compound; functional; remark; electron barrier from the first layer into the second [eV]
GaP–InAsP (P fraction 0.625) heterointerface on GaSb(001); ML-HSE06 + spin-orbit coupling; this method failed a lab check; -0.03